1. FrCuAu₂S₂ (Cm, no. 8): ML-r2SCAN bulk elastic modulus 17.8 GPa
2. La₃Rh₃Si₂ (Pnma, no. 62): ML-r2SCAN bulk elastic modulus 91 GPa
3. Ag₂Te₃ (P1̄, no. 2): ML-r2SCAN bulk elastic modulus 28.4 GPa
4. Mn₂CoRh₃Sb₂ (P4̄m2, no. 115): ML-r2SCAN bulk elastic modulus 176 GPa